Surrogate-model predictions

At the surrogate r²SCAN+rVV10 level, Pbam Y4C5(010) on Fm-3m LaTe(100) shows a work of separation of 1.7 J/m².
At the surrogate r²SCAN+rVV10 level, P4132 Ta3Al2C(100) on C2/m TaAs2(20-1) shows a work of separation of 2.9 J/m².
At the surrogate r²SCAN+rVV10 level, Y5Ge3(10-10) [P63/mcm] on top of TbZn(110) [Pm-3m] shows a work of separation of 2.3 J/m².
According to surrogate r²SCAN+rVV10, CuZn(110) on N-ended MoN(11−20) (δ-MoN structure) (remark: this method has passed no lab check, and failed one on pairs that react) has a work of separation of 1.3 J/m².
At the surrogate r²SCAN+rVV10 level, Fm-3m CrN(100) on P42/mmc PtS(112) shows a work of separation of 1.3 J/m².
According to surrogate r²SCAN+rVV10, KErTe2(10-14) [R-3m] on top of YScO3(100) [Pnma] has a work of separation of 0.9 J/m².
At the surrogate r²SCAN+rVV10 level, Pca21 ZrO2(100) on Cmcm CaPtO3(110) shows a work of separation of 2.2 J/m².
According to surrogate r²SCAN+rVV10, P21/m TaSe3(001) on Pm-3m FeCo(110) has a work of separation of 2 J/m².
At the surrogate r²SCAN+rVV10 level, P42/mnm CoGa3(111) on Fm-3m PtIn2(111) shows a work of separation of 1.8 J/m².
At the surrogate r²SCAN+rVV10 level, W(111) [Pm-3n] on top of Nb3Si2(110) [P4/mbm] shows a work of separation of 5.6 J/m².
According to surrogate r²SCAN+rVV10, Fm-3m DyH2(111) on R-3m Tl2O(0001) (remark: this method failed a lab check: work of separation) has a work of separation of 0.8 J/m².
At the surrogate r²SCAN+rVV10 level, Ni(001) on CaMoO4(001) (scheelite structure) (remark: this method failed a lab check: a work of adhesion's change between two substrates) shows a work of separation of 1.3 J/m².
At the surrogate r²SCAN+rVV10 level, ErMg(110) [Pm-3m] on top of TiC(100) [Fm-3m] shows a work of separation of 2.6 J/m².
At the surrogate r²SCAN+rVV10 level, Co2FeGa(100) [Fm-3m] on top of Ir3Ge7(100) [Im-3m] shows a work of separation of 3.1 J/m².
According to surrogate r²SCAN+rVV10, HfGe2(010) [Cmcm] on top of HfSi2(001) [Cmcm] has a work of separation of 2.7 J/m².
According to surrogate r²SCAN+rVV10, MoSi2(101) [I4/mmm] on top of LiZn(110) [Fd-3m] has a work of separation of 2.5 J/m².
At the surrogate r²SCAN+rVV10 level, Im-3m Na(111) on Pm-3m NbO(100) shows a work of separation of 1.2 J/m².
According to surrogate r²SCAN+rVV10, Co(0001) on top of Mo2N(100) (remark: this method has passed no lab check, and failed one on pairs that react) has a work of separation of 3.7 J/m².
At the surrogate r²SCAN+rVV10 level, I4/mcm TlInSe2(211) on Fm-3m SrF2(110) shows a work of separation of 0.4 J/m².
At the surrogate r²SCAN+rVV10 level, Rh(100) [Fm-3m] on top of CuAu(101) [P4/mmm] shows a work of separation of 3.6 J/m².
At the surrogate r²SCAN+rVV10 level, CdZnTe2(112) [P-4m2] [zincblende (110)] on top of HgI2(001) [P42/nmc] shows a work of separation of 0.2 J/m².
At the surrogate r²SCAN+rVV10 level, Fm-3m LiBr(100) on P-1 CaGe2O5(010) shows a work of separation of 0.5 J/m².
According to surrogate r²SCAN+rVV10, HfTe2(0001) [P-3m1] on top of TiSi2(010) [Cmcm] has a work of separation of 1.2 J/m².
According to surrogate r²SCAN+rVV10, Os(10-11) [P63/mmc] on top of HfIr3(111) [Pm-3m] has a work of separation of 6.2 J/m².